ML-r²SCAN+rVV10 with HSE06 band edges predicts that magnesium replacing lanthanum in monoclinic La₄N₂Se₃ [C2/c] (optimal growth conditions for forming the defect) (remark: further charges may be stable) has a formation energy with Fermi level in mid gap of 1.7 eV.
ML-r²SCAN+rVV10 with HSE06 band edges predicts that a vacant tellurium site in cubic Bi₂Mg₉Te₆ [I2₁3] (optimal growth conditions for forming the defect) (remark: further charges may be stable) has a formation energy with Fermi level in mid gap of 1.7 eV.